ML estimates for materials that may not exist:

ML-HSE run on K2ZnMo2O8 (P-4, #81) finished: estimated band-gap energy = 5.65 eV
ML-HSE run on Sr6Si2O9Se (Fm-3m) finished: estimated band-gap energy = 4.43 eV
ML-HSE run on BaCdP2O7 (P-1) finished: estimated band-gap energy = 5.78 eV
ML-HSE run on ZnZrTeO6 (P-1, #2) finished: estimated band-gap energy = 4.30 eV
ML-HSE run on Ni5PdPt4 (P4/mmm, #123) finished: estimated band-gap energy = 0.00 eV
ML-HSE run on Cs2CeLi2Se4 (C2/m, #12) finished: estimated band-gap energy = 1.85 eV
ML-HSE run on AgSn15Te16 (Im-3m, #229) finished: estimated band-gap energy = 0.00 eV
ML-HSE run on K5Rb5Te6 (Pc, #7) finished: estimated band-gap energy = 2.03 eV